Approximate values: calculated results with some random noise added.

With approximate hybrid DFT (HSE06), the metastable (-1/-2) defect level below the bottom of the conduction band for S on N's site next to a vacancy of N in BN (F-43m) (remark: S_N–v_N(-2) can rearrange into a lower defect; S_N–v_N(-2) has rearranged away from the named sites; S_N–v_N can rearrange into a lower defect) is 1.67 eV.
Approximate hybrid DFT (HSE06) puts the metastable (+1/0) defect level below the bottom of the conduction band for F on O's site next to F on O's site in HfSiO4 (I41/amd) (remark: F_O–F_O(0) has rearranged away from the named sites; the host may rearrange around F_O–F_O(0)) at about 3.31 eV.
The metastable (+1/0) defect level below the bottom of the conduction band for a defect pair of H in an interstitial position and an Al-on-Sc substitution in C-type Sc2O3, according to approximate hybrid DFT (HSE06), is -0.26 eV.
If you need the metastable (0/-1) defect level below the bottom of the conduction band for Lu on Hf's site next to Lu on Hf's site in monoclinic HfO2 (P21/c) (remark: the host may rearrange around Lu_Hf–Lu_Hf(0)), approximate hybrid DFT (HSE06) gives about 4.33 eV.
[approximate hybrid DFT (HSE06)] The metastable (+2/+1) defect level below the bottom of the conduction band for a defect pair of a Si-on-La substitution and a N-on-O substitution in hexagonal La2O3 (P-3m1, no. 164) is 3.38 eV.
Approximate hybrid DFT (HSE06) predicts the metastable (+4/+3) defect level below the bottom of the conduction band for Hf on In's site next to N on O's site in bixbyite In2O3 (Ia-3) (remark: Hf_In–N_O(+3) has rearranged away from the named sites) to be 2.04 eV.
For a defect pair of an O vacancy defect and a N-on-O substitution in HfSiO4 (I41/amd, no. 141) (remark: the host may rearrange around N_O–v_O(+6); N_O–v_O(+6) may not be converged), the metastable (+6/+5) defect level below the bottom of the conduction band at the approximate hybrid DFT (HSE06) level of theory is about 6.38 eV.
For a defect pair of an O vacancy defect and a Zr-on-La substitution in hexagonal La2O3, we find the approximate hybrid DFT (HSE06) metastable (-1/-2) defect level below the bottom of the conduction band to be about 0.62 eV.
When F on O's site next to Zr on Hf's site in HfO2 (Pca21) (remark: some electrons of F_O–Zr_Hf(-3) may be the host's own) is treated with approximate hybrid DFT (HSE06), the metastable (-2/-3) defect level below the bottom of the conduction band is about 1.1 eV.
The approximate hybrid DFT (HSE06) value of the metastable (+1/0) defect level below the bottom of the conduction band for a defect pair of a Te-on-As substitution and a Si-on-Ga substitution in GaAs is about 0.25 eV.
Method: approximate hybrid DFT (HSE06); property: metastable (0/-1) defect level below the bottom of the conduction band; structure: an O-on-As substitution in GaAs (remark: the host may rearrange around O_As(-1)); value: about 0.45 eV.
Result for As on Si's site next to interstitial Cl in diamond cubic Si (Fd-3m), approximate hybrid DFT (HSE06) level, metastable (+2/+1) defect level below the bottom of the conduction band: about 0.5 eV.
